# Learned estimates of DFT results for real and hypothetical materials (not calculations)

When LiTlCd₂Se₄ in I4̄2m (at 300 kelvin) is calculated with ML-r2SCAN+rVV10, the isotopically pure lattice thermal conductivity is 3.02 W/mK. When Ag₂CrO₆ in P4₂/mnm (at 300 kelvin) is calculated with ML-r²SCAN, the isotopically pure lattice thermal conductivity is 12.5 W/mK. When Rb₇Pb₄O₁₂ in P1̄ (at 300 kelvin) is calculated with ML-r²SCAN, the isotopically pure lattice thermal conductivity is 0.67 W/mK. When SrGa₂Se₄ in Cccm (at 300 kelvin) is calculated with ML-r2SCAN+rVV10, the isotopically pure lattice thermal conductivity is 2.80 W/mK.